Learned estimates of DFT results for materials that may not exist:

Within ML-r2SCAN and HSE06, Li₂LaNdTi₄O₁₂ [Pmc2₁] is found to have a highest electromechanical coupling constant K² (thickness mode) of 26.63 %.
Y2NiTiO6 [R3] was studied in ML-r2SCAN+U and HSE06, where its highest electromechanical coupling constant K² (thickness mode) equals 14.26 %.
Within ML-r2SCAN meta-GGA, Ba₃CaZrWO₉ [P6₃mc] is found to have a highest electromechanical coupling constant K² (thickness mode) of 0.30 %.
LiZnInAsP [Pmm2] was studied in ML-r2SCAN meta-GGA, where its highest electromechanical coupling constant K² (thickness mode) equals 0.35 %.
Within ML-r2SCAN+rVV10 and r2SCAN, Ba14Zn8Sb7P9 [P3c1] is found to have a highest electromechanical coupling constant K² (thickness mode) of 0.24 %.
Within ML-r2SCAN meta-GGA, C6H4CuNO2 [Fdd2] is found to have a highest electromechanical coupling constant K² (thickness mode) of 2.48 %.
Within ML-r2SCAN meta-GGA, K2SrSiO4 [P3121] is found to have a highest electromechanical coupling constant K² (thickness mode) of 0.23 %.
Within ML-r2SCAN meta-GGA, ScNbNi2Sb2 [R3m] is found to have a highest electromechanical coupling constant K² (thickness mode) of 0.29 %.
Within ML-r2SCAN meta-GGA, Sn₃GeO₅ [P2₁] is found to have a highest electromechanical coupling constant K² (thickness mode) of 1.42 %.
AlTa₃(PO₄)₆ [R3] was studied in ML-r2SCAN+U and HSE06, where its highest electromechanical coupling constant K² (thickness mode) equals 0.14 %.
Mn3Al2Tl3InF18 [P21] was studied in ML-r2SCAN+U and HSE06, where its highest electromechanical coupling constant K² (thickness mode) equals 1.65 %.
Within ML-r2SCAN+U and HSE06, MnSb₃(AsO₄)₆ [P1] is found to have a highest electromechanical coupling constant K² (thickness mode) of 0.66 %.
Ag3Li3P2S8 [P1] was studied in ML-r2SCAN meta-GGA, where its highest electromechanical coupling constant K² (thickness mode) equals 1.18 %.
Within ML-r2SCAN+U and HSE06, MnAs3(PO4)6 [P1] is found to have a highest electromechanical coupling constant K² (thickness mode) of 1.11 %.
BaCa₃Hf₄O₁₂ [Pm] was studied in ML-r2SCAN meta-GGA, where its highest electromechanical coupling constant K² (thickness mode) equals 0.14 %.
SrFeMgSi₂O₇ [P2₁] was studied in ML-r2SCAN meta-GGA, where its highest electromechanical coupling constant K² (thickness mode) equals 0.90 %.
Within ML-r2SCAN meta-GGA, ScNbPd₂Sn₂ [R3m] is found to have a highest electromechanical coupling constant K² (thickness mode) of 0.19 %.
Hf₂Pt₂GaSb [I4̄2d] was studied in ML-r2SCAN meta-GGA, where its highest electromechanical coupling constant K² (thickness mode) equals 0.10 %.
Within ML-r2SCAN meta-GGA, YScH2O2 [P-4m2] is found to have a highest electromechanical coupling constant K² (thickness mode) of 0.09 %.
SrZnTe₂ [I4̄2d] was studied in ML-r2SCAN+rVV10 and r2SCAN, where its highest electromechanical coupling constant K² (thickness mode) equals 5.35 %.
Nb₃TeCl₉O₄ [C2] was studied in ML-r2SCAN+rVV10 and r2SCAN, where its highest electromechanical coupling constant K² (thickness mode) equals 5.30 %.
Ba2SnAs2 [Cmc21] was studied in ML-r2SCAN+rVV10 and r2SCAN, where its highest electromechanical coupling constant K² (thickness mode) equals 0.60 %.
Within ML-r2SCAN meta-GGA, Na₂Sc₂NpS₆ [Ama2] is found to have a highest electromechanical coupling constant K² (thickness mode) of 0.64 %.
SrRhTeO₆ [P312] was studied in ML-r2SCAN and HSE06, where its highest electromechanical coupling constant K² (thickness mode) equals 0.20 %.